Surrogate-model predictions for possibly hypothetical materials:

ML-HSE06 + SOC gives In0.5Al0.25Ga0.25As/In0.25Al0.75As on InP(001) (remark: this method failed a lab check) a CBM of In₀.₂₅Al₀.₇₅As relative to In₀.₅Al₀.₂₅Ga₀.₂₅As of 0.57 eV.
ML-r²SCAN gives Cu₆WSiS₈ (10-10) (P6₃mc, hexagonal) an ionisation energy of 4.99 eV.